{"formula": "CoPt3B2", "sg": "C2/m", "xc": "ML-DFT (r2SCAN)", "speed of longitudinal sound waves [km/s]": 4.5}
{"formula": "DyTa2Ga4", "sg": "I4/mmm", "xc": "ML-DFT (r2SCAN)", "speed of longitudinal sound waves [km/s]": 4.7}
{"formula": "Ni5MgSb", "sg": "P4/mmm", "xc": "ML-DFT (r2SCAN)", "speed of longitudinal sound waves [km/s]": 5.3}
{"formula": "Y8AsGe3Te4", "sg": "R-3m", "xc": "ML-r2SCAN+rVV10", "speed of longitudinal sound waves [km/s]": 4.8}
{"formula": "C9H6O7Cd", "sg": "P-1", "xc": "ML-r2SCAN+rVV10", "speed of longitudinal sound waves [km/s]": 4.4}
{"formula": "LiGdCuTe4", "sg": "Pnma", "xc": "ML-DFT (r2SCAN)", "speed of longitudinal sound waves [km/s]": 3.2}
{"formula": "Cr4N3S", "sg": "R-3m", "xc": "ML-DFT (r2SCAN)", "speed of longitudinal sound waves [km/s]": 8.2}
{"formula": "C6H21SiN3P", "sg": "Pbca", "xc": "ML-r2SCAN+rVV10", "speed of longitudinal sound waves [km/s]": 3.9}
{"formula": "Ta6In3Ni6AgPt5", "sg": "Cmmm", "xc": "ML-DFT (r2SCAN)", "speed of longitudinal sound waves [km/s]": 4.5}
{"formula": "Sr3In4Al2", "sg": "Cm", "xc": "ML-DFT (r2SCAN)", "speed of longitudinal sound waves [km/s]": 4.0}
{"formula": "Zr6U3W3O26", "sg": "Pm", "xc": "ML-r2SCAN+U", "speed of longitudinal sound waves [km/s]": 6.1}
{"formula": "Be3Al2Cu6Sn3Te14", "sg": "I-4", "xc": "ML-r2SCAN+rVV10", "speed of longitudinal sound waves [km/s]": 3.7}
{"formula": "LaBO3", "sg": "P-1", "xc": "ML-DFT (r2SCAN)", "speed of longitudinal sound waves [km/s]": 5.6}
{"formula": "Hf4Zr4CuNi3", "sg": "I4/mmm", "xc": "ML-DFT (r2SCAN)", "speed of longitudinal sound waves [km/s]": 4.4}
{"formula": "Sc3Ga25Cu4Ag4", "sg": "P63/mmc", "xc": "ML-DFT (r2SCAN)", "speed of longitudinal sound waves [km/s]": 4.1}
{"formula": "La3Mg3Zn2Ga", "sg": "Pmn21", "xc": "ML-DFT (r2SCAN)", "speed of longitudinal sound waves [km/s]": 3.9}